Within ML-r²SCAN+rVV10, CuZn (110)/TaSi₂ (112̄1) is found to have an interfacial spacing d of 1.85 Å.

orthorhombic Cs₂RbMgH₅ [Immm, #71] was studied in ML-DFT-r2SCAN, where its c-axis hole mass mh,c equals 2.04 m_e.

The neutral hafnium vacancy in hexagonal hafnium diboride [P6/mmm, #191] (Hf-rich regime) was studied in ML-DFT-r2SCAN, where its unrelaxed defect formation energy equals 5.5 eV.

monoclinic Zn₃In₆Ge₃As₄P₈ [C2, #5] was studied in ML-DFT-r2SCAN, where its magnetic moment equals 0.000 μB per atom.